Estimates, from a fitted model

ML-estimated average atomic volume [Å³]
SiH4C6Br3 16.96
I2S2O7F2 17.32
HgH4C3Br2O 15.29
Ga0.9Al0.1N (F-43m, cubic) 11.42
HoSb4Te12 (I4_1/a, tetragonal) 32.5
Ca2IN 22.8
BaYNb2O7 13.85
Cu7V4H2Se2O22 11.88
Mn4Be3Ge3SO12 12.85
KAlS2O7 12.97
CdH6C6FNO3 (P-1, triclinic) 10.39
CaMn3O5 10.71
Sr6Nb5In3O23 13.30
Ba8Tl3MnCu4O20 15.38
Co3Pd5 13.50
HgV2H2F14 13.23
Tb2Al3Ni2 18.18
CsCdH8Ru2C4O18 11.86
Sb5Ir2O12 13.46
Li2BeC4O8 10.56
Lu7In2O2 (Imm2, orthorhombic) 20.9
KMnO6Te2 (Pbca, orthorhombic) 15.69
Cs0.04Rb0.96ClF4 18.41
EuGaAu3 20.3